| Compound | Symmetry | Method | Valence-band separation E_v1 − E_v2 [eV] |
|---|---|---|---|
| Si10H12IN3O6 | P-1 | ML-r2SCAN+rVV10 | 0.10 |
| Ag3HoTiSe4 | P-43m | ML-r2SCAN+rVV10 | 0.01 |
| Ge21H18O7 | P1 | ML-r2SCAN+rVV10 | 0.14 |
| Nb2Si2Te5 | P-31c | ML-r2SCAN+rVV10 | 0.04 |
| Y3MoO6(BO3) | P63 | ML-r²SCAN | 0.00 |
| AgBr3 | C2/c | ML-r²SCAN | 0.03 |
| ScPaSi2O8 | I-4m2 | ML-r²SCAN | 0.12 |
| Np6Nb4Te9Cl16O10 | Cm | ML-r2SCAN+rVV10 | 0.05 |
| ZrSn3GeO9 | P-421c | ML-r²SCAN | 0.89 |
| Li2Al2SnS6 | C2/m | ML-r²SCAN | 0.03 |
| ThSnBr6 | P-31c | ML-r2SCAN+rVV10 | 0.54 |
| ordered Mg0.4Zn0.6Ga2Te2.4Se1.6 | P21/c | ML-r2SCAN+rVV10 | 0.00 |